Task: estimate the ML-r2SCAN result for monoclinic LiIn5Fe16Si6 (C2/m, #12).
Answer: shear modulus 56 GPa

Q: What does ML-r2SCAN+rVV10 give for amorphous Zr-Hf-Ta-O (cation ratio Zr:Hf:Ta = 86:8:6) (remark: a learned potential made the glass)?
A: The density is 6.04 g/cm³.

Task: estimate the ML-r2SCAN result for the Nb3Sn–Ge(111) interface.
Answer: interface energy 0.43 J/m²

Q: What does ML-r2SCAN+rVV10 give for amorphous Si90Hf10 oxynitride with 16% N (remark: a learned potential made the glass)?
A: The formation energy is -2.66 eV/atom.

Q: What does ML-r2SCAN give for tetragonal CaLuFe4Si4 (P4/mmm, #123)?
A: The predicted band gap is 0.00 eV.

Task: estimate the ML-r2SCAN+rVV10 result for monoclinic BaMg5P4 (C2/m, #12).
Answer: bulk modulus 54 GPa

Q: What does ML-r2SCAN give for orthorhombic Ho2TiS5 (Pnma, #62)?
A: The hole mass is 0.69 m_e.

Task: estimate the ML-HSE06 result for amorphous Al74Mg26 oxide (remark: a learned potential made the glass).
Answer: predicted gap with tail states 4.95 eV

Q: What does ML-r2SCAN+rVV10 give for trigonal CaAg2O2 (P-3m1, #164)?
A: The mean electron mass is 0.36 m_e.

Task: estimate the ML-r2SCAN result for the monoclinic Ba9Ca2Ti12CdO36(010) surface (P21/m, #11).
Answer: surface energy 1.09 J/m2

Task: estimate the ML-r2SCAN+rVV10 with HSE06 band edges result for a film of BaO(100) on CuBr(100).
Answer: valence offset (film less substrate) -0.69 eV

Task: estimate the ML-r2SCAN result for amorphous SiO2/HfO2 with a mixed-oxide dipole layer (50% Pr, 50% W) (remark: a learned potential made the glass; this method failed a lab check; the HfO2 is largely crystalline).
Answer: threshold shift -0.383 V

Q: What does ML-r2SCAN give for the a-SiO2–PtIr interface (remark: a learned potential made the glass; this method failed a lab check)?
A: The effective work function is 5.06 eV.

Task: estimate the ML-r2SCAN+rVV10 result for Hf(0001)/AlF3(01−12) (remark: this method failed a lab check).
Answer: work of separation 1.25 J/m²

Task: estimate the ML-r2SCAN, quasi-harmonic to first order result for orthorhombic BaB2Si16 (Cmmm, #65).
Answer: mean linear thermal expansion at 300 K by r2SCAN 4.9 10⁻⁶/K

Q: What does ML-r2SCAN+rVV10 give for Sc2SnIr3OsPb3 (R-3m)?
A: The bulk modulus is 147 GPa.